Estimated by a model fitted to DFT

- monoclinic ZrO2 in P21/c, K_i–N_i center: surrogate HSE06 binding energy (positive if they attract) (K_i(+1) + N_i(-1) → K_i–N_i(0)) 0.61 eV
- diamond (C), S_C–Ni_i center: ML-HSE06 binding energy (positive if they attract) (between neutral defects) 2.37 eV
- α-Al2O3, Ba_Al–Cl_O center: estimated HSE06 binding energy (positive if they attract) (Fermi level at the valence band's top) 0.38 eV
- ZrHfO4 in Pc, W_Hf–Cu_i center, atomically ordered alloy: estimated HSE06 binding energy (positive if they attract) (W_Hf(+2) + Cu_i(+2) → W_Hf–Cu_i(+4)) -0.35 eV
- wurtzite AlN in P63mc, S on N's site next to interstitial Co: estimated HSE06 binding energy (positive if they attract) (S_N(+1) + Co_i(-1) → S_N–Co_i(0)) 1.05 eV
- cubic Sc2O3, Cl_O–La_Sc center: ML-predicted HSE06 binding energy (positive if they attract) (Cl_O(+1) + La_Sc(0) → Cl_O–La_Sc(+1)) 0.25 eV
- cubic Y2O3 in Ia-3, Fe on Y's site next to Zn on Y's site: ML-estimated HSE06 binding energy (positive if they attract) (Fermi level at the conduction band's bottom) -0.7 eV
- zinc-blende SiGe in F-43m, C interstitial defect adjacent to a vanadium interstitial defect, atomically ordered alloy: ML-predicted HSE06 binding energy (positive if they attract) (Fermi level at the valence band's top) 1.11 eV
- MgO in Fm-3m, In on Mg's site next to interstitial Mn: surrogate HSE06 binding energy (positive if they attract) (In_Mg(+1) + Mn_i(+2) → In_Mg–Mn_i(+3)) -0.91 eV
- hexagonal BN, Ge_B–Si_B center: ML-estimated HSE06 binding energy (positive if they attract) (Fermi level at the conduction band's bottom) 0.18 eV
- β-Si3N4, Mn_Si–V_N center: ML-estimated HSE06 binding energy (positive if they attract) (Fermi level at the valence band's top) 0.01 eV
- 3C-SiC in F-43m, Cl on C's site next to P on Si's site: surrogate HSE06 binding energy (positive if they attract) (Cl_C(+1) + P_Si(+1) + e⁻ → Cl_C–P_Si(+1)) 0.79 eV
- baddeleyite-type HfO2, Li_Hf–Ni_i center: ML-HSE06 binding energy (positive if they attract) (Fermi level at mid-gap) 2.41 eV
- hafnon (HfSiO4), Al_Hf–Ge_Hf center: ML-estimated HSE06 binding energy (positive if they attract) (Fermi level at the valence band's top) -0.04 eV
- A-La2O3, Mg_La–Na_La center: estimated HSE06 binding energy (positive if they attract) (between neutral defects) -0.17 eV
- diamond cubic Si in Fd-3m, interstitial N next to interstitial Na: ML-estimated HSE06 binding energy (positive if they attract) (between neutral defects) 1.48 eV
- anatase TiO2 in I41/amd, C on O's site next to P on Ti's site: ML-HSE06 binding energy (positive if they attract) (C_O(+1) + P_Ti(+1) → C_O–P_Ti(+2)) 1.41 eV
- α-quartz SiO2 in P3221, Sb_Si–Sc_Si center: ML-estimated HSE06 binding energy (positive if they attract) (Sb_Si(+1) + Sc_Si(0) → Sb_Si–Sc_Si(+1)) 0.46 eV
- 2H-WS2 in P63/mmc, O on S's site next to interstitial N: ML-predicted HSE06 binding energy (positive if they attract) (O_S(0) + N_i(-1) → O_S–N_i(-1)) 0.42 eV
- tetragonal TiSrO3, C_Sr–V_Ti center: ML-HSE06 binding energy (positive if they attract) (Fermi level at the host's own trapped hole's level) 0.7 eV
- α-CaF2, Sr_Ca–Be_i center: ML-predicted HSE06 binding energy (positive if they attract) (Fermi level at mid-gap) 0.14 eV
- GaAs, Na_Ga–Zn_Ga center: estimated HSE06 binding energy (positive if they attract) (Fermi level at the conduction band's bottom) -0.59 eV
- romarchite (SnO), Cr_i–Na_i center: estimated HSE06 binding energy (positive if they attract) (between neutral defects) 0.27 eV
- wurtzite BeO, Co interstitial defect adjacent to a vanadium interstitial defect: ML-HSE06 binding energy (positive if they attract) (Co_i(-1) + vanadium_i(0) → Co_i–vanadium_i(-1)) 2 eV
- CuAu-I ordered GaInAs2, Mg_Ga–Li_i center, atomically ordered alloy: estimated HSE06 binding energy (positive if they attract) (Fermi level at the conduction band's bottom) 0.36 eV
- GaN, P_N–Y_Ga center: surrogate HSE06 binding energy (positive if they attract) (Fermi level at the valence band's top) 0.24 eV
- zinc-blende AlAs in F-43m, P on Al's site next to S on As's site: surrogate HSE06 binding energy (positive if they attract) (P_Al(0) + S_As(+1) → P_Al–S_As(+1)) 0.88 eV
- Ge, N_Ge–Zn_Ge center: estimated HSE06 binding energy (positive if they attract) (between neutral defects) 1.72 eV
- GaP, In_Ga–Mn_Ga center: ML-HSE06 binding energy (positive if they attract) (In_Ga(0) + Mn_Ga(-1) → In_Ga–Mn_Ga(-1)) 0.04 eV
- ZnO, Li_Zn–Zn_i center: surrogate HSE06 binding energy (positive if they attract) (Li_Zn(-1) + Zn_i(+2) → Li_Zn–Zn_i(+1)) 2.31 eV